{"compound": "BiScIrO6", "space_group": "P212121", "system": "(001) surface", "method": "an ML model of the study of adsorption in HSE06+D4 (starting from r2SCAN+rVV10's structures)", "HSE06+D4 adsorption energy of sulfur [eV]": 0.08}